{"compound": "Ti3V8Ge", "space_group": "R3m", "method": "ML-r2SCAN", "imaginary part of the interband dielectric function at 1.5 eV": 36}
{"compound": "Tl4BaV6O18", "space_group": "No. 161", "method": "ML-r2SCAN shifted to the HSE06 gap", "refractive index along the c axis at 589 nm": 2.2}
{"compound": "MgMnPt2", "space_group": "No. 123", "method": "ML-r2SCAN", "vibrational Helmholtz free energy at 50 K [meV per atom]": 30}
{"compound": "Sc4Pd2LaIn", "space_group": "No. 166", "method": "ML-r2SCAN", "R at λ = 450 nm [%]": 42}
{"compound": "ordered Ba0.5Ca0.5TiO3", "space_group": "No. 195", "method": "ML-r2SCAN", "electron Fröhlich coupling constant": 2.8}
{"compound": "Co5Au6Ga", "space_group": "P2/m", "method": "ML-r2SCAN", "density of states at the Fermi level with spin-orbit coupling [per eV per atom]": 0.41}
{"compound": "Mg2Mn(AsO4)2", "space_group": "No. 14", "method": "ML-r2SCAN+U", "mass density [g/cm3]": 3.8}
{"compound": "TiCuBi", "space_group": "No. 139", "method": "ML-r2SCAN", "root-mean-square Fermi velocity [×10⁵ m/s]": 4.7}